Rough figures, taken from calculations and perturbed at random.

With the approximate r2SCAN+rVV10 with HSE06 band edges functional, the electron barrier for Ho (10-10) on trigonal SiO2 (10-10) (remark: this method failed a lab check: a barrier's change between two metals on one substrate; 4f levels left out) works out to about 1.69 eV.
Q: What is the approximate r2SCAN+rVV10 with HSE06 band edges electron barrier for tetragonal YSi2 (001) on SrHfO3 (010) (remark: this method failed a lab check: a barrier's change between two metals on one substrate)? A: 2.26 eV.
Approximate r2SCAN+rVV10 with HSE06 band edges | the baddeleyite-type HfO2 (111)/Ag (001) interface | electron barrier | 1.1 eV
Modelling PdCu on β-Ga2O3(010) (remark: this method failed its lab check) with approximate r2SCAN with HSE06 band edges, one finds that the electron barrier is about 1.5 eV.
Applied to Dy (10-10) on rhombohedral CuAlO2 (01-12) (remark: this method failed a lab check: a barrier's change between two metals on one substrate; 4f levels left out), approximate r2SCAN+rVV10 with HSE06 band edges gives the electron barrier as 1.05 eV.
Result for TiSi on CdSe(10-10) (remark: this method failed a lab check: a barrier's change between two contacts on one III–V crystal; this method failed a lab check: a barrier's change between two nitrides or other such compounds on Si or Ge), approximate r2SCAN with HSE06 band edges level, electron barrier: -0.2 eV.
